Values estimated by a neural network for materials that may not exist (not calculations):

ML-r2SCAN gives Tl₄O(CO₃) in Pc a static dielectric constant of 20.
ML-r2SCAN+U, with HSE06's ε∞ predicts that SrBi₂Au₆O₇ in Fm3̄m has a static dielectric constant of 18.
ML-r2SCAN gives Sb₆O₇(SO₄)₂ in Ccc2 a static dielectric constant of 25.
ML-r2SCAN+U gives FeZrSbO₆ in P4₂nm a static dielectric constant of 21.
ML-r2SCAN and r2SCAN+rVV10 predicts that AuInTe2 in Pccm has a static dielectric constant of 12.
ML-r2SCAN gives Li2ZnSnSe4 in I-42m a static dielectric constant of 8.
ML-r2SCAN and r2SCAN+rVV10 predicts that BaDyCuTe₃ in Cmcm has a static dielectric constant of 16.
ML-r2SCAN and r2SCAN+rVV10 predicts that GaS in P6₃/mmc has a static dielectric constant of 8.
ML-r2SCAN and HSE06 gives Ca₆MnAl₃₂As₆N₃₁ in R3c a static dielectric constant of 11.
ML-r2SCAN predicts that Li₃PS₄ in Pmn2₁ has a static dielectric constant of 6.2.
ML-r2SCANh predicts that In2Ti4O11 in C2/c has a static dielectric constant of 36.
ML-r2SCAN gives BaY₂S₄ in Cmcm a static dielectric constant of 16.
ML-r2SCAN and r2SCAN+rVV10 gives TlAlSeTe₂ in Cmc2₁ a static dielectric constant of 21.
ML-r2SCAN gives Cu2ZrSeO2 in C2/m a static dielectric constant of 15.
ML-r2SCAN+U, with HSE06's ε∞ predicts that Nb₁₄Fe₇CoO₄₄ in P2₁ has a static dielectric constant of 26.
ML-HSEsol predicts that Na₂BeSnS₄ in I4̄ has a static dielectric constant of 8.
ML-r2SCAN and r2SCAN+rVV10 gives Li₂BiSbSe₄ in Imma a static dielectric constant of 135.
ML-r2SCAN gives ordered Mg₀.₅Hg₀.₅F₂ in C2/c a static dielectric constant of 9.
ML-HSE06 gives C₈H₂₄O₄P₂S in P4₂/nmc a static dielectric constant of 4.0.
ML-r2SCAN predicts that SrMgOsO₆ in C2/m has a static dielectric constant of 16.
ML-r2SCAN+rVV10 and PBEsol+U gives CsTl₅SiGe₈S₆ in P1̄ a static dielectric constant of 20.
ML-r2SCANh predicts that Ba(IO₃)₂ in C2/c has a static dielectric constant of 9.
ML-HSE06 predicts that GaAsO4 in I41/amd has a static dielectric constant of 13.
ML-r2SCAN and HSE06 predicts that Cd₂Fe₂OS₂F₂ in P2₁/c has a static dielectric constant of 14.